According to ML-DFT (r2SCAN), zinc yttrium silver oxide (ZnYAgO3) (P21/m) (calculated at 300 K) has a lattice thermal conductivity (c) of 5.4 W/(m K).
According to ML-DFT (r2SCAN), intermetallic LaIrRu (Imma) has a reflectance (633 nm) of 66.6 %.
At the ML-DFT (r2SCAN) level, yttrium palladium iridium silicide (Y2PdIr3Si4) (P-4m2) shows a lowest plasma frequency of 2.13 eV.
According to ML-DFT (r2SCAN), lanthanum silver silicide (La2AgSi3) (Fmmm) has a permittivity at 633 nm (ε2) of 17.9.
At the ML-r²SCAN with HSE06 band edges level, H-terminated diamond(111) covered by LaZn (remark: this method failed a lab check) shows a hole barrier of 1.50 eV.
According to ML-hybrid DFT (HSE06), Ag3(MoO4)F (P-43m) has a reflectance below the gap of 0.101.
At the ML-r²SCAN+U level, TiRbP2O7 (P21/c) shows a net magnetic moment of 0.082 μB/atom.
At the ML-r²SCAN+rVV10 level, P63mc CdS(10-10) on Fm-3m BaO(100) shows an interface dipole of 2.51 eV.
At the ML-DFT (r2SCAN) level, intermetallic Rh2PdGa3 (P4/mmm) shows an absorption of a small sphere in water (700 to 1350 nm) of 6.81 μm²/μm³.
According to ML-PBEsol+U, silver fluoride (AgF2) (Cmce) has a total infrared intensity of 829 km/mol.
At the ML-DFT (r2SCAN) level, TiCa2LaAg4 (P-4m2) shows a reflectance (450 nm) of 45.8 %.
At the ML-DFT (r2SCAN) level, intermetallic Sc6Fe2Hg (Immm) shows an interband ε2 (1.25 eV) of 29.8.
At the ML-hybrid DFT (HSE06) level, TiZr2O6 (P21/c) shows a birefringence of 0.096.
According to ML-r²SCAN+rVV10, POF3 (Pnma) has an electron density of states mass of 0.67 m_e.
According to ML-r²SCAN+rVV10, a film of tetragonal NbP(101) on cubic ZnAl2O4(110) has an interface dipole of -0.16 eV.
According to ML-DFT (r2SCAN), intermetallic Sc3Ni2Ga6 (Pnma) has a Debye temperature of 413 K.
According to ML-hybrid DFT (HSE06), SbCl2F5 (P-1) has a predicted least direct gap with spin-orbit coupling of 3.25 eV.
At the ML-DFT (r2SCAN) level, YAg2TlO4 (P-3m1) shows a highest phonon frequency of 625 cm-1.
According to ML-r²SCAN+rVV10 with HSE06 band edges, rock-salt LiF(100) covered by CsCl-type NdZn(110) (remark: this method failed a lab check; 4f levels left out) has a hole barrier of 7.25 eV.
At the ML-r²SCAN shifted to the HSE06 gap + SOC level, BrI (Cmcm) shows a refractive index at 589 nm (along c) of 4.29.
At the ML-r²SCAN with HSE06 band edges level, AlGaAs2(001) covered by AuZn (remark: this method failed a lab check) shows a hole barrier of 0.62 eV.
At the ML-r²SCAN+rVV10 with HSE06 band edges level, Mg on Cu's site in Cu2In2Te3S (C2) (in the growth that favours it most) (remark: further charges may be stable) shows a formation energy with Fermi level at valence band top (charge +1) of 0.40 eV.
According to ML-r²SCAN+rVV10, melt-quenched amorphous 75HfO2–7.4La2O3–6.2Al2O3–11.4ZrO2 (mol%) (remark: a learned potential made the glass) has a mean bond length of 2.146 Å.
At the ML-DFT (r2SCAN) level, intermetallic La2NiAu (P21/m) shows a universal anisotropy index of 1.30.